These calculated values have been blurred a little, so none is exact

crystal & space group & system & functional & remark & result \\
\hline
zinc-blende BN & - & V_N-V_B & approximate HSE06 & v_B(-3) may not be converged; v_N can rearrange into a lower defect & binding energy (positive if they attract) (v_B(-3) + v_N(+1) → v_B–v_N(-2)) 3.92 eV \\
4H-CSi & - & Ti_Si-P_C & approximate HSE06 & - & binding energy (positive if they attract) (Fermi level at mid-gap) 0.62 eV \\
HfO2 & Pca21 & V_O-V_O & approximate HSE06 & - & binding energy (positive if they attract) (v_O(-2) + v_O(-2) → v_O–v_O(-4)) 0.63 eV \\
α-quartz GeO2 & - & interstitial cobalt (Co_i) diffusion, 2+ charge state, unpaired electrons: 3 & approximate r²SCAN & - & migration barrier (along [0 0 1]) 0.4 eV \\
alpha-Al2O3 & - & Mg_Al-Ge_Al & approximate HSE06 & - & binding energy (positive if they attract) (between neutral defects) 5.98 eV \\
β-Ga2O3 & C2/m & Al on Ga's site next to Si on Ga's site & approximate HSE06 & - & binding energy (positive if they attract) (between neutral defects) -0.05 eV \\
garnet Al5O12Y3 & - & interstitial chromium (Cr_i) diffusion, 3+ charge state, unpaired electrons: 3 & approximate r²SCAN & - & migration barrier (in all three dimensions) 1.79 eV \\
2H-Se2W & P63/mmc & O_Se-N_Se & approximate HSE06 & - & binding energy (positive if they attract) (between neutral defects) -0.03 eV \\
wurtzite AlN & P63mc & V_N-Ca_Al & approximate HSE06 & - & binding energy (positive if they attract) (Fermi level at mid-gap) 1.39 eV \\
rhombohedral LaAlO3 & R-3c & vacancy of La next to a vacancy of O & approximate HSE06 & - & transition level above valence band (+1/0) 0.51 eV \\
diamond cubic Si & Fd-3m & Te on Si's site next to interstitial C & approximate HSE06 & the host may rearrange around Te_Si–C_i(0) & binding energy (positive if they attract) (Fermi level at the conduction band's bottom) 1.43 eV \\
zinc-blende InP & F-43m & Cd_In-Cd_In & approximate HSE06 & the host may rearrange around Cd_In–Cd_In(+1) & transition level above valence band (+1/-1) 0.44 eV \\
rock-salt MgO & - & B_Mg-B_Mg & approximate HSE06 & - & binding energy (positive if they attract) (B_Mg(0) + B_Mg(0) → B_Mg–B_Mg(0)) 4.24 eV \\
HfO4Zr & Pc & V_O-V_O, an ordered alloy & approximate HSE06 & - & binding energy (positive if they attract) (v_O(+2) + v_O(+2) → v_O–v_O(+4)) -0.63 eV \\
monoclinic O2Zr & - & Sr_Zr-N_O & approximate HSE06 & N_O–Sr_Zr(0) has rearranged away from the named sites; the host may rearrange around N_O–Sr_Zr(0) & transition level above valence band (0/-1) 2.21 eV \\
hexagonal GaN & - & C_N-C_Ga & approximate HSE06 & - & binding energy (positive if they attract) (C_Ga(+1) + C_N(-1) → C_Ga–C_N(0)) 1.65 eV \\